Estimates, from a fitted model

Columns: ML-estimated energy gap [electronvolts]; ML-estimated bulk modulus B [GPa]; ML-estimated thermal conductivity [W/m·K]
CsPSe$_{5.82}$S$_{0.18}$ | 2.1 13.1 0.54
Cl6 K1 Rb2 V1 | 2.5 18.0 0.90
Ga$_{0.04}$SPb$_{0.96}$ | 0.61 50 1.55
Li2.3K0.7N | 1.7 33.2 3.76
Sn$_{0.9333}$Ge$_{0.0491}$Te | 0.23 37.6 2.15
Co1 H2 Mo1 O7 S1 | 2.7 42.8 2.02
Ni1 O4 Pd1 Zn1 | 1.9 169 5.1
Al4 B19 Rb4 | 1.7 115 27.5
Lu$_{0.4}$Dy$_{0.6}$VO$_4$ | 3.6 136 6.6
Al$_{0.9979}$Co$_{0.0021}$N | 6.0 214 198
Gd$_{0.05}$Bi$_{0.95}$OCl | 3.3 52 0.98
Ba$_{0.98}$Ca$_{0.02}$FeO$_{2.5}$ | 2.2 104 3.35
Zn2AgB3O7 | 3.9 146 3.94
Au1 Cl8 Rb1 Se1 | 2.2 10.9 0.58
Hg$_{3.75}$Cd$_{1.25}$In$_2$Se$_8$ | 1.1 37.4 0.69
Ir1 Li2 O6 Te1 (P2$_1$/c) | 1.1 113 4.31
Ca1 N1 O4 P1 | 4.1 63 2.77
BiHgRbSe3 (P21/c) | 1.4 21.4 0.364
Yb3HfMgNi9N11 | 1.0 192 5.6
RbPb0.04Zn1.96BBr2O3 | 5.8 26.0 1.84
EuCd$_2$Sb$_{1.8}$P$_{0.2}$ | 0.53 42.7 1.77
CuBi$_2$S$_{1.6}$O$_{2.4}$ | 0.68 60 1.19
K2 Ni2 O7 Pd2 | 1.3 64 4.07
Al2 Ge1 La6 S14 | 2.8 62 1.20
Mn1 O8 W2 | 2.2 79 3.56
Rb4O3 | 2.4 29.0 1.15
BiI$_{0.4}$Br$_{0.6}$ | 0.17 19.2 0.60
As1 O1 Zn1 | 1.8 68 4.05
Al$_{0.8}$Mn$_{0.2}$N | 3.7 184 16.2
Ce$_{0.24}$Tb$_{3.76}$GaSbS$_9$ | 2.2 66 0.80
Al1 Bi1 O8 Sb2 | 3.5 148 4.26
Ag1 S3 Sc1 Sr1 (Cmcm) | 2.3 63 1.30